Estimated by a model fitted to DFT

{"compound": "NdSb (100)/Lu2Ti2O7 (100)", "method": "ML-r2SCAN+rVV10", "remark": "this method failed a lab check: work of separation", "interfacial work of separation [J m-2]": 1.1}
{"compound": "Li (110)/CoSn (0001)", "method": "ML-r2SCAN+rVV10", "interfacial work of separation [J m-2]": 2}